| compound | space group | case | functional | remark | result |
|---|---|---|---|---|---|
| orthorhombic GeSi₂Se₆ | Ibam | - | ML-r²SCAN+rVV10 | - | estimated E_g 1.5 eV |
| hexagonal Sc₃SeS₂ | P6₃/mmc | (10-11)-oriented surface | ML-r²SCAN | - | specific surface energy 0.9 J/m² |
| Hf₀.₈₉Lu₀.₀₇Sr₀.₀₄OxNy glass (N/(N+O) = 0.5) | - | - | ML-r²SCAN+rVV10 | a learned potential made the glass | per-atom formation energy -2.7 eV atom⁻¹ |
| copper (111)/hafnium germanate (001) interface | - | - | ML-r²SCAN+rVV10 | this method failed a lab check | ideal work of separation (W_sep) 0.8 J/m² |
| Ti₀.₄Hf₀.₃₉Mg₀.₂₁O₁.₇₉ glass | - | - | ML-r²SCAN+rVV10 | a learned potential made the glass | Young's modulus E 133 GPa |
| Au₂₁Cu₃₀Zr₄₉ glass | - | - | ML-r²SCAN | a learned potential made the glass | per-atom formation energy -0.2 eV atom⁻¹ |
| tetragonal Ca₂ZrTaOs₄ | P4/mmm | (001)-oriented surface | ML-r²SCAN | - | E_vac − E_F 2.2 eV |
| tetragonal Rb₃Co₂F₇ | I4/mmm | - | ML-r²SCAN+U | - | m_e* 21 m_0 |
| cubic gold (100)/monoclinic yttrium orthosilicate (10-1), fit 2 | - | - | ML-r²SCAN+rVV10 | this method failed a lab check | separation work 0.8 J/m² |
| trigonal BaMg₂Sb₂ | P-3m1 | - | ML-r²SCAN+rVV10 | without LO-TO splitting | ω_max(Γ) 240 1/cm |
| 4H-SiC (0001)/thallium interface | - | - | ML-r²SCAN | - | interfacial energy 2.2 J/m² |
| Ta₀.₄₃Ge₀.₂₈Ti₀.₁₈Y₀.₁₁OxNy glass (N/(N+O) = 0.31) | - | - | an ML model of a learned potential | - | mass density 5.9 g/cm3 |
| cubic zinc sulfide (100) on top of erbium monosilicate (10-1) (C2/c) | - | - | ML-r²SCAN+rVV10 with HSE06 band edges | 4f levels left out | band offset VBM(ZnS) − VBM(Er₂SiO₅) 2.4 eV |
| cubic carbon (100) on top of rhombohedral NaInS₂ (10-14) | - | - | ML-r²SCAN+rVV10 with HSE06 band edges | - | band offset VBM(C) − VBM(NaInS₂) 1.0 eV |
| tetragonal MgIn₂GeN₄ | I-42m | V_N defect | ML-HSE | further charges may be stable | (+1/0) level relative to the valence band maximum 2.0 eV |
| monoclinic KHfSb₂Se₆ | P2₁/c | - | ML-r²SCAN+rVV10 | - | valence-band hole effective mass 1.1 m_0 |